ML-r²SCAN gives a La2Sn5/GaAs (110) Schottky contact a specific interface energy γ_i of 0.16 J m⁻².